Estimated by a model fitted to DFT

crystal, theory, remark, result
P-62m Pd2Si(0001) on Pnna SnWO4(010), ML-predicted r²SCAN+rVV10, this method failed a lab check: work of separation, ideal work of separation (W_sep) 0.96 J/m^2
orthorhombic Ir3Si4(100)/cubic VN(100) interface, ML-predicted r²SCAN+rVV10, -, ideal work of separation (W_sep) 2.04 J/m^2
orthorhombic FeAl3Si2(001)/tetragonal Ni3P(100) interface, ML-predicted r²SCAN+rVV10, -, ideal work of separation (W_sep) 3.94 J/m^2
Tl(0001) on SiO2(100) (rutile structure), ML-predicted r²SCAN+rVV10, this method failed a lab check: a work of adhesion's change between two substrates, separation work 0.45 J/m^2
hexagonal AuSn(10-10)/trigonal La2O3(0001) interface, ML-predicted r²SCAN+rVV10, this method failed a lab check: work of separation, ideal work of separation (W_sep) 0.58 J/m^2
413 MAX phase AlTi4N3(0001)/orthorhombic Ru4Si3(001) interface, ML-predicted r²SCAN+rVV10, -, ideal work of separation (W_sep) 5.11 J/m^2
rhombohedral Ni3C(11-23)/cubic Co2MnSi(211) interface, ML-predicted r²SCAN+rVV10, -, ideal work of separation (W_sep) 4.09 J/m^2
fcc Rh(100)/cubic antiperovskite Ca3PN(110) interface, ML-predicted r²SCAN+rVV10, this method failed a lab check: work of separation, ideal work of separation (W_sep) 1.55 J/m^2
tetragonal InGaAs2(100) [zincblende (110)]/hexagonal K3Sb(0001) interface, ML-predicted r²SCAN+rVV10, -, ideal work of separation (W_sep) 0.46 J/m^2
tetragonal NbP(101)/orthorhombic SiSe2(100) interface, ML-predicted r²SCAN+rVV10, this method failed a lab check: work of separation, ideal work of separation (W_sep) 0.49 J/m^2
AgMg(110)/WO3(−101), ML-predicted r²SCAN+rVV10, this method failed a lab check: a work of adhesion's change between two substrates, separation work 1.28 J/m^2
tetragonal Zr5Te4(100)/tetragonal SnO2(100) interface, ML-predicted r²SCAN+rVV10, this method failed a lab check: work of separation, ideal work of separation (W_sep) 1.39 J/m^2